Surrogate-model predictions

When the Li_i defect as a nearest neighbour of one Se atom in place of a host Si atom in diamond cubic Si (Fd-3m) is calculated with ML-HSE06, the complex binding energy with E_F at the conduction band's bottom is 0.54 eV. When Hf replacing a Mo atom next to an extra, interstitial Co atom in bulk 2H-MoS2 is calculated with ML-predicted HSE06, the binding energy (positive if they attract) (Hf_Mo(-2) + Co_i(+1) → Hf_Mo–Co_i(-1)) is 1.07 eV. We ran ML-HSE06 on Sc substituting for Si next to interstitial Fe in quartz (SiO2) (P3221) and found that its binding energy in the neutral charge state is 4.51 eV. We ran ML-predicted HSE06 on Na at a site normally held by Ga adjacent to the N interstitial in wurtzite GaN and found that its equilibrium binding energy at mid-gap is 1.83 eV. We ran estimated HSE06 on P on O's site next to a vacancy of Zn in InGaZnO4 (P2/m) (an ordered alloy) and found that its binding energy for all-neutral constituents is 4 eV. When As on Si's site next to interstitial Li in 4H-SiC (P63mc) is calculated with surrogate HSE06, the binding energy (positive if they attract) (Fermi level at the conduction band's bottom) is 0.98 eV. We ran surrogate HSE06 on one Ni atom in an interstitial position and Al occupying one Zr site on neighbouring sites in monoclinic ZrO2 and found that its neutral complex dissociation energy is 3.43 eV. When Li on Al's site next to a vacancy of O in theta-Al2O3 (C2/m) is calculated with ML-HSE06, the binding energy of the pair in charge state +1 is 2.14 eV. When a vacant B site beside substitutional S on the As sublattice in zinc-blende BAs is calculated with surrogate HSE06, the charge-conserving binding energy for S_As(+1) + v_B(-3) → S_As–v_B(-2) is 2.64 eV. We ran ML-estimated HSE06 on the Fe_Zn-Mg_Zn complex in wurtzite ZnO and found that its binding energy (positive if they attract) (Fermi level at mid-gap) is 0.05 eV. When the N_Ge-Fe_i pair in germanium is calculated with ML-estimated HSE06, the Fermi-level-dependent binding energy at the valence band's top is 0.72 eV. We ran surrogate HSE06 on a complex of substitutional Re on the Sn site and Be on the Sn sublattice at nearest-neighbour separation in rutile SnO2 and found that its binding energy (positive if they attract) (between neutral defects) is 4.72 eV. We ran surrogate HSE06 on an extra Li atom between lattice sites and the Nb_Ga substitutional defect on neighbouring sites in zinc-blende GaAs (F-43m) and found that its reaction energy gain for Nb_Ga(+1) + Li_i(+1) → Nb_Ga–Li_i(+2) is -0.22 eV. When a complex of K in place of one B atom and a vacant B site in BN (F-43m) is calculated with surrogate HSE06, the binding energy (positive if they attract) (K_B(-2) + v_B(-2) → K_B–v_B(-4)) is 0.27 eV. We ran ML-predicted HSE06 on a nearest-neighbor pair of an extra, interstitial F atom and a Ge atom occupying a Cu site in Cu2O (Pn-3m) and found that its E_B (neutral) is 2.07 eV. We ran surrogate HSE06 on a complex of substitutional nitrogen on the oxygen sublattice and an extra, interstitial manganese atom in monoclinic HfO2 and found that its complex binding energy for total charge -1 is 0.21 eV.